1. ordered YIn0.25Al0.75 in No. 123: ML-r²SCAN unscreened plasma frequency 3.30 eV
2. ZnGa in No. 59: ML-r²SCAN unscreened plasma frequency 9.38 eV
3. Ti3V6FePtW3 in Amm2: ML-r²SCAN unscreened plasma frequency 3.17 eV
4. Mg2Ir3N2 in No. 12: ML-r²SCAN unscreened plasma frequency 3.99 eV
5. Ta8InPIr2Pd3 in No. 1: ML-r²SCAN unscreened plasma frequency 2.41 eV
6. Bi2CaAu4Y3 in No. 115: ML-r²SCAN unscreened plasma frequency 3.06 eV
7. HfRu3C in Pm-3m: ML-r²SCAN unscreened plasma frequency 4.07 eV
8. Ca6Zn3Cr4Ga8Co9 in I4/mmm: ML-r²SCAN unscreened plasma frequency 2.10 eV
9. TlCu2Te2 in I4/mmm: ML-r²SCAN unscreened plasma frequency 3.50 eV
10. HfIrCoGa in No. 119: ML-r²SCAN unscreened plasma frequency 4.17 eV
11. Zn5Ir4Sn in No. 123: ML-r²SCAN unscreened plasma frequency 5.67 eV
12. Sr2NiPd3P4 in No. 115: ML-r²SCAN unscreened plasma frequency 4.01 eV
13. Zr6NiSi2 in P-62m: ML-r²SCAN unscreened plasma frequency 3.30 eV
14. ScZr5 in C2/m: ML-r²SCAN unscreened plasma frequency 3.18 eV
15. LaPdPt2Si2 in P-3m1: ML-r²SCAN unscreened plasma frequency 5.08 eV
16. RhHf2N2 in No. 139: ML-r²SCAN unscreened plasma frequency 5.12 eV
17. Cr3GaCN in No. 164: ML-r²SCAN unscreened plasma frequency 1.83 eV
18. Ba2MnNbS6 in No. 225: ML-r²SCAN unscreened plasma frequency 2.36 eV
19. Zr6CoB4 in No. 63: ML-r²SCAN unscreened plasma frequency 2.48 eV
20. ordered Ba0.5Ca0.5Cd2 in No. 191: ML-r²SCAN unscreened plasma frequency 4.24 eV
21. La11Ni4Al9 in No. 65: ML-r²SCAN unscreened plasma frequency 2.32 eV
22. MnIr4Ga5 in No. 123: ML-r²SCAN unscreened plasma frequency 3.92 eV
23. Ba6Ca4Mg3Al3Si6C3 in No. 72: ML-r²SCAN unscreened plasma frequency 1.49 eV
24. Y3NiC in Pm-3m: ML-r²SCAN unscreened plasma frequency 2.85 eV
25. LiNi3Ga in Pnma: ML-r²SCAN unscreened plasma frequency 3.60 eV
26. SnGe2Si3 in No. 164: ML-r²SCAN unscreened plasma frequency 2.23 eV
27. CdV2Se6 in No. 12: ML-r2SCAN+rVV10 unscreened plasma frequency 1.44 eV
28. Ca2Sc4Sn9P9 in Pm: ML-r²SCAN unscreened plasma frequency 2.72 eV
29. IrInGa in Pnma: ML-r²SCAN unscreened plasma frequency 4.84 eV
30. ZrRuAuGa in I-4m2: ML-r²SCAN unscreened plasma frequency 1.57 eV
31. Sc12TeC3O4 in No. 5: ML-r²SCAN unscreened plasma frequency 1.83 eV
32. FeRu6Cu in No. 87: ML-r²SCAN unscreened plasma frequency 3.57 eV